{"formula": "WTa2CsS6", "sg": "P63/mcm", "xc": "ML-r²SCAN", "formation energy [eV per atom]": -1.3}
{"formula": "MoNi2Co2HfO9", "sg": "Pmn21", "case": "(1 1 0) facet, from the bulk band edges", "xc": "ML-r2SCAN+U+rVV10", "ionization potential [eV]": 6.2}